Estimates for ideal, clean interfaces

ML-estimated r²SCAN+rVV10 gives P4/mmm CoPt(001) deposited on P4/nmm LaCuOS(101) (remark: this method failed a lab check: work of separation) a work of separation of 2.3 J/m².

ML-estimated r²SCAN+rVV10 gives Pna21 MgSiN2(100) on R-3m RbDyS2(10-11) a work of separation of 0.9 J/m².